Q: What does ML-r²SCAN give for Hf2PdPt3 [P4mm]?
A: The bulk modulus is 204 GPa.

Task: estimate the ML-r²SCAN+U+rVV10 result for SrCu5O3 [P-3m1, no. 164].
Answer: bulk modulus 84 GPa

Task: estimate the ML-r²SCAN result for Na3In5 [Immm, no. 71].
Answer: bulk modulus 29.4 GPa

Task: estimate the ML-r²SCAN+rVV10 result for Pt2ZrSe4 [R-3m].
Answer: bulk modulus 49.6 GPa

Q: What does ML-r²SCAN+rVV10 give for BaLa5RhSnO2 [P4/mmm, no. 123]?
A: The bulk modulus is 66 GPa.

Q: What does ML-r²SCAN+rVV10 give for Li2HgGeTe4 [I-42m, no. 121]?
A: The bulk modulus is 29.8 GPa.

Q: What does ML-r²SCAN give for Hf2N2S [P6_3/mmc, no. 194]?
A: The bulk modulus is 180 GPa.

Q: What does ML-r²SCAN give for RbBaB3O6 [P321, no. 150]?
A: The bulk modulus is 45.7 GPa.

Task: estimate the ML-r²SCAN result for LaScGa2O6 [R3].
Answer: bulk modulus 178 GPa

Q: What does ML-r²SCAN give for La2InGe6 [C2/m]?
A: The bulk modulus is 68 GPa.

Q: What does ML-r²SCAN give for Ga3Ge2 [Cmmm, no. 65]?
A: The bulk modulus is 61 GPa.

Q: What does ML-r²SCAN give for Sr3Cu3Ni2 [Cmcm]?
A: The bulk modulus is 45.1 GPa.

Task: estimate the ML-r²SCAN result for NaAu3TiTe4 [P-43m, no. 215].
Answer: bulk modulus 35.8 GPa

Task: estimate the ML-r²SCAN result for HgSiO3 [C2/c, no. 15].
Answer: bulk modulus 66 GPa

Task: estimate the ML-r²SCAN+U result for Ca2MnMoO6 [P21/c].
Answer: bulk modulus 145 GPa

Task: estimate the ML-r²SCAN+rVV10 result for Ac4La6Nd5Te15 [Pm, no. 6].
Answer: bulk modulus 58 GPa

Task: estimate the ML-r²SCAN+rVV10 result for Y2SiSe4 [R3m, no. 160].
Answer: bulk modulus 31.9 GPa

Task: estimate the ML-r²SCAN result for Er2Ni15Bi6As7 [I4, no. 79].
Answer: bulk modulus 100 GPa

Q: What does ML-r²SCAN give for Sr6AgPd17 [R3m, no. 160]?
A: The bulk modulus is 101 GPa.

Task: estimate the ML-r²SCAN+rVV10 result for Bi4Zn4O4Cr5 [P2/m, no. 10].
Answer: bulk modulus 69 GPa

Task: estimate the ML-r²SCAN+rVV10 result for Ba2HgSb4 [P-4m2, no. 115].
Answer: bulk modulus 37.8 GPa

Q: What does ML-r²SCAN+rVV10 give for Zn2PdInTe4 [Pc, no. 7]?
A: The bulk modulus is 54 GPa.

Task: estimate the ML-r²SCAN+rVV10 result for CaAs [P-62m, no. 189].
Answer: bulk modulus 52 GPa

Task: estimate the ML-r²SCAN+rVV10 result for SrBi2 [I4122].
Answer: bulk modulus 30.5 GPa